crystal, space group, theory, valence-band hole effective mass [mₑ]
AcRhF7, P21, ML-DFT (r2SCAN), 21.7